{"compound": "Zr8Rh3Pd", "space_group": "C222", "method": "ML-DFT (r2SCAN)", "enthalpy of formation [eV/atom]": -0.54}